Q: What does ML-r2SCAN give for LaTa3O9 (space group P63/m)?
A: The electron effective mass m* is 1.97 m_0.

Task: estimate the ML-r²SCAN+rVV10 result for Hg1 K4 Sb2 (space group R-3m).
Answer: electron effective mass m* 0.29 m_0

Q: What does ML-HSE06 + SOC give for Ag1 S1 Sc1 Se1 (space group P-3m1)?
A: The electron effective mass m* is 0.94 m_0.

Q: What does ML-r²SCAN+U give for Bi2Mg8O11 (space group Aem2)?
A: The electron effective mass m* is 0.51 m_0.

Q: What does ML-r²SCAN+rVV10 give for Ge1 Li2 Mg1 Te4 (space group I-4)?
A: The electron effective mass m* is 0.70 m_0.

Task: estimate the ML-r2SCAN result for Ba2 F8 Pb1 Sr1 (space group I4/mmm).
Answer: electron effective mass m* 1.12 m_0

Task: estimate the ML-r²SCAN+rVV10 result for C6 F5 Ni1 (space group Cmcm).
Answer: electron effective mass m* 2.8 m_0

Task: estimate the ML-r2SCAN result for Al3 Ca2 H14 K1 (space group P-31c).
Answer: electron effective mass m* 0.82 m_0

Q: What does ML-r2SCAN give for Ca24Hf7TiO40 (space group I4/mmm)?
A: The electron effective mass m* is 4.2 m_0.

Q: What does ML-r²SCAN+rVV10 give for Br2 Ca14 H13 I1 O5 (space group Cc)?
A: The electron effective mass m* is 2.67 m_0.

Q: What does ML-r²SCAN+rVV10 give for C4H6N7NaO2 (space group P21/c)?
A: The electron effective mass m* is 9.2 m_0.

Q: What does ML-r²SCAN+rVV10 give for K3SeF (space group Pm-3m)?
A: The electron effective mass m* is 0.34 m_0.